Learned estimates of DFT results for materials that may not exist (not simulated directly)

ML-DFT-r2SCAN run on Ta5Nb15B8As4 in P-3 finished: ρ × λ (worst axis) = 36.5 ×10⁻¹⁶ Ω m²
ML-r2SCAN+rVV10 run on C18H22N4O8 in P-1 finished: energy spacing of the two uppermost valence bands = 0.119 eV